ML-r2SCAN+rVV10 gives the NiBr2(0001)/BaTe(100) interface (remark: this method failed a lab check) a W_sep of 0.28 J/m^2.
ML-r2SCAN and r2SCAN+rVV10 predicts that In3SbTeSeS (space group R-3c) has a static dielectric constant κ of 16.0.
ML-r2SCAN+rVV10 gives amorphous C79Ca21 oxide (remark: a learned potential made the glass) a formation energy of -2.45 eV per atom.
ML-r²SCAN predicts that triclinic Ba3Bi2F12 (space group P1, no. 1) has a hole effective mass of 9.8 m0.
ML-r²SCAN gives the monoclinic AgBa3Sn3(10-1) surface (space group C2/m, no. 12) a specific surface energy of 0.48 J/m^2.
ML-r²SCAN gives tetragonal AgF6GeRb2 (space group P42/mnm, no. 136) a plasma frequency of 2.40 eV.
ML-r2SCAN+rVV10 predicts that the (0001) surface of Cs2Ga2As (space group R-3m) has a workfunction of 1.96 eV.
ML-HSE predicts that Ni substituting for Mo (Ni_Mo) in monoclinic MoO3 (space group P21/m, no. 11) (remark: further charges may be stable) has a trap level Et − Ev (0/+1) of 0.91 eV.
ML-r²SCAN predicts that Mg4Al3AgPd3Au2 (space group F-43m) has a formation energy of -0.61 eV per atom.
ML-r2SCAN+rVV10 predicts that rhombohedral Ga12Pt3Ru (space group R-3, no. 148) has a formation energy of -0.41 eV per atom.
an ML model of the study of adsorption in HSE06 (starting from r2SCAN's structures) gives the tetragonal Ni5ScSe(001) surface (space group P4/mmm, no. 123) a ΔE_N* (HSE06) of 0.00 eV.
an ML model of an optimally tuned hybrid with spin-orbit coupling gives rhombohedral BiFeIn2O6 (space group R3, no. 146) an estimated band gap of 3.08 eV.
ML-r2SCAN+rVV10 gives the (001) surface of FeNbSe2 (space group P21/c) a workfunction of 4.83 eV.
ML-r²SCAN predicts that Y3Cd on amorphous ZrO2 (remark: a learned potential made the glass) has an unrelaxed W_sep of 4.38 J/m^2.
ML-r2SCAN+rVV10 gives Sb(0001) on Y2O3(110) (bixbyite structure) (remark: this method failed a lab check) a W_sep of 0.46 J/m^2.
ML-r²SCAN predicts that the Rh–Si antisite pair in tetragonal Rh2Si2Y (space group I4/mmm, no. 139) (charge: 0) has an energy required to interchange two atoms on nearby lattice sites of 2.93 eV.
ML-r2SCAN+rVV10 with HSE06 band edges predicts that the Er(10-10)/HfSiO4(100) contact (remark: this method failed a lab check; 4f levels left out) has an electron barrier height of 1.73 eV.
ML-r2SCAN+U gives trigonal As12CaPd2Rh2Sr3 (space group P-3, no. 147) an estimated band gap of 0.00 eV.
ML-r2SCAN, quasi-harmonic to first order predicts that CaCoOSe (space group P63mc) has a direction-averaged linear expansion coefficient αL(300 K) computed with the r2SCAN functional of 10.4 10⁻⁶/K.
ML-r2SCAN+rVV10 with HSE06 band edges gives CsBr(110) on top of Ag3NbSe4(100) [P-43m] a valence band discontinuity ΔEv (positive if higher in CsBr) of -1.44 eV.
ML-GGA-PBEsol gives the monoclinic GeMn9Pb2(010) surface (space group Pm, no. 6) a workfunction of 4.27 eV.
ML-r2SCAN+rVV10 gives the Ag3PSe4(010)/Ta2N(10-10) interface (remark: this method failed a lab check) a W_sep of 2.52 J/m^2.
ML-r²SCAN predicts that the (110) surface of Zn3NiSb8O24 (space group Pmc21) has an ionization potential (IP) of 6.91 eV.
ML-r²SCAN gives hexagonal Al9BaNi (space group P63/mmc, no. 194) a plasma frequency of 4.18 eV.
ML-r2SCAN+rVV10 gives C14H14O2 (space group P-1) a formation energy of -0.14 eV per atom.
ML-r²SCAN predicts that Ti5Cu8Al3 (space group Pm-3m) has a plasma frequency of 3.28 eV.
ML-r²SCAN predicts that tetragonal Lu2Mo3N4 (space group I4/mmm, no. 139) has a shear modulus of 143 GPa.
ML-r²SCAN predicts that monoclinic N12Na4TiU2Zr4 (space group P2/m, no. 10) (at 300 K) has an isotopically pure lattice thermal conductivity of 5.2 W m⁻¹ K⁻¹.
ML-r²SCAN gives largely disordered CrAl on amorphous HfO2 (remark: a learned potential made the glass; this method failed a lab check) an EWF of 3.60 eV.
ML-r²SCAN predicts that orthorhombic Fe3Mn (space group Pmmn, no. 59) has a resistivity ρ at 300 K of 30.2 micro-ohm cm.
ML-r²SCAN predicts that orthorhombic GaIrLa (space group Imma, no. 74) has a shear modulus of 41.9 GPa.
an ML model of a dielectric-dependent hybrid + spin-orbit coupling predicts that the junction between β-Ga0.5Al1.5O3 and β-Ga2O3 on a (001) β-Al0.5Ga1.5O3 substrate (remark: this method failed a lab check) has a conduction band discontinuity ΔEc (positive if higher in β-Ga2O3) of -1.33 eV.